## Sr5Te4S (No. 8)
ML-DFT-r2SCAN results
bulk modulus B: 34.7 GPa

## Mg5AgIn (No. 123), (110) surface plane
ML-DFT-r2SCAN results
WF: 3.82 eV

## Sr5As4S5 (No. 146)
ML-DFT-r2SCAN results
remark: without LO-TO splitting
ω_max(Γ): 316 cm⁻¹

## Pt(001) on WO3(−101) (monoclinic tungsten trioxide structure)
ML-r²SCAN+rVV10 with HSE06 band edges results
Schottky barrier Φ_n: 0.11 eV